Ba₇Ca₁₆LaGa₂₈Ru₄ [Immm] was studied in ML-DFT (r2SCAN), where its bulk modulus equals 44 GPa. the HgCdTe₂(001) [zincblende (100)]/SrCO₃(001) heterojunction was studied in ML-r²SCAN+rVV10 with HSE06 band edges, where its valence offset (film less substrate) equals 1.7 eV. SrNiRhAs₂ [P4/nmm] was studied in ML-DFT (r2SCAN), where its plasma frequency equals 3.7 eV. Within ML-r²SCAN with HSE06 band edges, the point defect Cu_V in sulvanite-type copper vanadium selenide (in the growth regime where the defect forms most readily) (remark: further charges may be stable) is found to have a formation energy with Fermi level in mid gap of 1.0 eV. Within ML-G0W0 with spin-orbit coupling, LaAg₂BiO₂S₂ [P4mm] is found to have an estimated band gap of 1.4 eV. Within ML-DFT (r2SCAN), a Sc₃RhGe₃(130) slab [C2/m] is found to have a surface energy of 1.4 J/m2. Mo₃ReC₄ [P2₁] was studied in ML-r²SCAN+rVV10, where its bulk modulus equals 367 GPa. P63/mmc PtSn(10-11) on P-3m1 SrMg2Bi2(0001) was studied in ML-r²SCAN+rVV10 (remark: this method failed a lab check), where its work of separation equals 1.7 J/m².